## AgMgCa<sub>2</sub>Li<sub>2</sub> in No. 71
ML-DFT (r2SCAN) results
bulk elastic modulus: 24.9 GPa

## YMgAlS4 in Imma
ML-DFT (r2SCAN) results
bulk elastic modulus: 77 GPa

## Au<sub>5</sub>Pt<sub>2</sub>PdMoBa<sub>16</sub> in No. 164
ML-DFT (r2SCAN) results
bulk elastic modulus: 17.8 GPa

## CaCu4Zn2 in I4/mmm
ML-DFT (r2SCAN) results
bulk elastic modulus: 100 GPa

## Hf<sub>5</sub>As<sub>4</sub> in No. 12
ML-DFT (r2SCAN) results
bulk elastic modulus: 123 GPa

## Ni<sub>5</sub>Cu<sub>2</sub>Ra<sub>3</sub>H<sub>14</sub> in No. 63
ML-DFT (r2SCAN) results
bulk elastic modulus: 65 GPa

## V<sub>3</sub>GeBi<sub>2</sub>O<sub>4</sub> in No. 44
ML-DFT (r2SCAN) results
bulk elastic modulus: 82 GPa

## Rh<sub>3</sub>Ni<sub>2</sub>V<sub>2</sub>Ta<sub>2</sub> in No. 65
ML-DFT (r2SCAN) results
bulk elastic modulus: 236 GPa

## Ni<sub>14</sub>Pr<sub>3</sub>Ge<sub>4</sub>B<sub>6</sub> in No. 83
ML-DFT (r2SCAN) results
bulk elastic modulus: 173 GPa

## Ga<sub>10</sub>In<sub>2</sub>Li<sub>15</sub>B<sub>3</sub>O<sub>30</sub> in No. 36
ML-r²SCAN+rVV10 results
bulk elastic modulus: 105 GPa

## Na6ZnGe2 in C2/m
ML-DFT (r2SCAN) results
bulk elastic modulus: 19.6 GPa

## MgCuMo2Pt2O12 in P6322
ML-r²SCAN+U+rVV10 results
bulk elastic modulus: 150 GPa